Task: estimate the ML-DFT-r2SCAN result for SrCaCdAsP(110) [Cmc2_1] (from the bulk band edges).
Answer: ionization energy 3.4 eV

Task: estimate the ML-DFT-r2SCAN result for half-Heusler NbRhSn(110) (from the bulk band edges).
Answer: ionization energy 4.7 eV

Q: What does ML-DFT-r2SCAN give for TaIn2GeN3O3(010) [P-1] (from the bulk band edges)?
A: The ionization energy is 6.0 eV.

Q: What does ML-DFT-r2SCAN give for SiO2(001) [Pbcn] (from the bulk band edges)?
A: The ionization energy is 9.2 eV.